Approximate values from a learned model (not first-principles results)

ML-r2SCAN+rVV10 run on a-C₉₆Si₄ (density 3.218 g/cm³) (remark: a learned potential made the glass; the potential biases the coordination) finished: average coordination number Z = 3.8
ML-r²SCAN run on Zr₂Cr₂Fe₄Te₃As in P4/nmm finished: DOS at the Fermi level = 0.424 per eV per atom
ML-r²SCAN run on Zr₁₄Sc₆Al₄Zn in Immm finished: width of the hyperbolic region = 0.000 eV
ML-r²SCAN run on Y₂MgPd₉ in P4/mmm finished: imaginary part of the dielectric constant due to interband transitions at 0.5 eV = 41.4